Machine-learned estimates follow: all values approximate what the named method would give, and none is a calculation or measurement. Some random noise has been added.

The ML-predicted HSE06 binding energy (drop in energy from two distant neutral defects to one neutral pair) for an interstitial Na atom and the Ru-on-Si substitution side by side in SiGe, ordered as zinc blende (the real alloy is random) is 1.2 eV.
Within the ML-predicted HSE06 approximation, the defect-pair binding energy for the 1NN complex of a single Pt atom replacing Ge with the In-on-Ge substitution in SiGe, ordered as zinc blende (the real alloy is random) (remark: all defects neutral) takes the value 0.2 eV.
Density functional theory with ML-predicted HSE06 puts the neutral-state binding energy for the 1NN complex of the O vacancy with the Sn_Al substitutional defect in θ-Al2O3 at 2.8 eV.
The value we adopt for the ML-predicted r2SCAN relaxed work of separation of the interface between Nb(110) and corundum-type Al2O3(11-20) containing O at an areal density of 8.4 nm^-2 (remark: not checked against measurements) is 2.11 J/m2.
Evaluating the defect binding energy (pair and separate parts all uncharged, positive means bound) for a pair of adjacent defects in SnO2 (P42/mnm) comprising the F-on-O substitution and a single Mn atom replacing Sn with ML-predicted HSE06 gives about 2.5 eV.
As for a defect pair in germanium with an extra Ru atom between lattice sites next to an interstitial Zr atom, the neutral-pair binding energy (positive when the pair is more stable than its separate neutral parts) with ML-predicted HSE06 comes out at about 2.0 eV.
Evaluating the segregation energy per dopant atom for the Sc interstitial placed at the amorphous ZrO1.71N0.19-on-SiGe3(001) interface (remark: an idealized interface; a learned potential made the glass) with ML-predicted r2SCAN gives -4.17 eV.
ML-predicted HSE06 | a pair of adjacent defects in Ge (Fd-3m) comprising O substituting for Ge and Bi substituting for Ge | defect-pair binding energy (all species neutral, positive for attraction) | 1.47 eV
Note on Ta at an interstitial site at the plane of contact between Cu and Si(111) (remark: an idealized interface): best-site segregation energy (interface minus semiconductor interior) with ML-predicted r2SCAN is -1.3 eV.
The relaxed work of separation (impurity left on the energetically preferred surface) that ML-predicted r2SCAN assigns to Au(001) on VB(111) (CrB structure) with 5.7e14 Mn atoms per square centimetre between them (remark: not checked against measurements) is 3.4 J/m².
For the dopant segregation energy of the amorphous B0.9Hf0.1O1.55/Si(001) interface with a substitutional Sb atom (remark: an idealized interface; a learned potential made the glass), ML-predicted r2SCAN yields -0.44 eV.
The short answer is that the ML-predicted HSE06 defect-pair binding energy (all species neutral, positive for attraction) for an extra Cr atom between lattice sites and the Bi-on-O substitution in adjacent positions in the α-quartz SiO2 lattice is about 3.5 eV.
Using ML-predicted r2SCAN+rVV10, we find that the work of separation for Mg(0001) bonded to ζ-Fe2N-type Mo2C(111) with O at 0.67 monolayer coverage in between (remark: this method has passed no lab check, and failed one on pairs that react) is 1.9 J/m².
